{"compound": "Pnma FeB(110) on Fm-3m SrS(100)", "method": "ML-r2SCAN+rVV10 with HSE06 band edges", "remark": "this method failed a lab check", "electron Schottky barrier [eV]": 1.4}
{"compound": "monoclinic Cs5BiMo4O16", "space_group": "C2/c", "method": "ML-DFT-HSE06", "ε_inf": 3.0}
{"compound": "a-Al2O3 with a crystalline RuTi overlayer, interfacial oxygen 2 nm⁻²", "method": "ML-DFT-r2SCAN", "remark": "a learned potential made the glass; this method failed a lab check", "effective work function (EWF) [eV]": 4.1}
{"compound": "junction between In0.6875Ga0.3125As0.75P0.25 and GaAsSb (Sb fraction 0.0625), strained to InP (001)", "method": "ML-HSE06 + SOC", "remark": "this method failed a lab check", "conduction band offset (GaAs0.9375Sb0.0625 relative to In0.6875Ga0.3125As0.75P0.25) [eV]": 0.2}
{"compound": "amorphous P57Al26Ti17 oxide", "method": "ML-r2SCAN+rVV10", "remark": "a learned potential made the glass", "E_form [eV/atom]": -2.8}
{"compound": "(110) cubic Fe5Rh3 surface", "space_group": "Im-3m", "method": "ML-RPBE", "H adsorption energy (RPBE) [eV]": -0.5}
{"compound": "LaBi (100) [Fm-3m] grown on Cu3VSe4 (110) [P-43m]", "method": "ML-r2SCAN+rVV10", "remark": "this method failed a lab check", "work of separation W_sep [J/m^2]": 0.9}
{"compound": "(102) tetragonal Li3InN2 surface", "space_group": "P4_2/nmc", "method": "ML-DFT-r2SCAN", "ionization potential [eV]": 3.5}
{"compound": "triclinic Fe3Mo9HC14", "space_group": "P1", "method": "ML-DFT-r2SCAN", "plasma energy [eV]": 2.0}
{"compound": "orthorhombic Ga2MoO6", "space_group": "Pbcn", "method": "ML-r2SCAN+rVV10", "modulus of rigidity (G) [GPa]": 86}
{"compound": "Ni3Sn4 on InAs(001)", "method": "ML-DFT-r2SCAN", "interfacial energy per unit area (γ_int) [J/m^2]": 0.8}
{"compound": "amorphous Zr58Ge23Si19 oxide", "method": "ML-r2SCAN with HSE06's shift", "remark": "a learned potential made the glass; this method failed a lab check", "estimated Tauc gap [eV]": 5.4}
{"compound": "(112) tetragonal Sr11Sn10 surface", "space_group": "I4/mmm", "method": "ML-DFT-r2SCAN", "workfunction [eV]": 2.6}
{"compound": "tetragonal La2MgNiBi", "space_group": "P4/mmm", "method": "ML-r2SCAN+rVV10", "formation energy per atom [eV/atom]": -0.6}
{"compound": "SrAc4Cu4FeO13", "space_group": "P4/m", "method": "ML-r2SCAN+U", "remark": "without LO-TO splitting", "highest-frequency Γ mode without LO–TO splitting [cm-1]": 627}
{"compound": "monoclinic Ag2InTe3", "space_group": "Cc", "method": "ML-DFT-HSE06", "estimated bandgap [eV]": 0.0}
{"compound": "monoclinic La4Ti3O8Se4", "space_group": "C2", "method": "ML-DFT-r2SCAN", "mh* [m0]": 1.0}
{"compound": "(311) orthorhombic GdZrCrB6 surface", "space_group": "Pbam", "method": "ML-DFT-r2SCAN", "workfunction [eV]": 3.9}
{"compound": "TlBiS2 (0001) [R-3m] grown on In2Si2O7 (110) [C2/m]", "method": "ML-r2SCAN+rVV10", "remark": "this method failed a lab check", "work of separation W_sep [J/m^2]": 0.3}
{"compound": "Nb5Si3 (110) [I4/mcm]/HfZrO4 (001) [P2_1] [ferroelectric hafnia (100)] contact", "method": "ML-r2SCAN+rVV10 with HSE06 band edges", "remark": "this method failed a lab check", "electron Schottky barrier [eV]": 1.4}
{"compound": "Sn(100) on TiSi(210) (FeB structure)", "method": "ML-r2SCAN+rVV10", "remark": "this method failed a lab check", "work of separation W_sep [J/m^2]": 1.5}
{"compound": "S0.44Ge0.31Se0.14Si0.11 glass", "method": "ML-r2SCAN+D3", "remark": "a learned potential made the glass", "estimated bandgap energy with band tails omitted [eV]": 2.1}
{"compound": "Ni (111)/LaScO3 (100) (orthorhombic perovskite structure)", "method": "ML-r2SCAN+rVV10 with HSE06 band edges", "electron Schottky barrier [eV]": 2.4}
{"compound": "(010) monoclinic La2CaPtO6 surface", "space_group": "P2_1/c", "system": "from the bulk band edges", "method": "ML-DFT-r2SCAN", "ionization potential [eV]": 5.2}